Estimates for ideal, clean interfaces

estimated r2SCAN+rVV10 gives orthorhombic HfSi(110) grown on cubic LiBr(100) (remark: this method failed a lab check: work of separation) a work of interfacial separation of 0.46 J/m^2.